Formula & Method & Mass per unit volume [g/cm^3] \\
\hline
amorphous silicon magnesium aluminum oxide (Mg/(Si+Mg+Al) = 0.34, Al/(Si+Mg+Al) = 0.15) & an ML model of a learned potential & 2.54 \\
amorphous Se-Ge-S-Si-Sb (22 at.% Ge, 22 at.% S, 12 at.% Si and 7 at.% Sb, balance Se) & an ML model of a learned potential & 3.67 \\
amorphous Se-As (22 at.% As, balance Se) & an ML model of a learned potential & 4.18 \\
amorphous Te-As-Ga (16 at.% As and 7 at.% Ga, balance Te) & an ML model of a learned potential & 5.57 \\
amorphous silicon strontium titanium oxide (Sr/(Si+Sr+Ti) = 0.28, Ti/(Si+Sr+Ti) = 0.22) & an ML model of a learned potential & 3.30 \\
amorphous Se-As-Ga (24 at.% As and 13 at.% Ga, balance Se) & an ML model of a learned potential & 4.39 \\
amorphous Se-As-Ge (22 at.% As and 15 at.% Ge, balance Se) & an ML model of a learned potential & 4.06 \\
amorphous S-As-Se (25 at.% As and 11 at.% Se, balance S) & an ML model of a learned potential & 2.84 \\